At the ML-DFT (r2SCAN) level, La8PtMn2 [C2/m] shows a smallest principal plasma frequency of 1.6 eV. According to ML-DFT (r2SCAN), CRhV3 [Cmcm] has a smallest principal plasma frequency of 2.2 eV. At the ML-DFT (r2SCAN) level, Ge6Ir4Mg7Sn2 [Pca21] shows a smallest principal plasma frequency of 2.1 eV. At the ML-DFT (r2SCAN) level, CaZn3Al [I4mm] shows a smallest principal plasma frequency of 6.5 eV.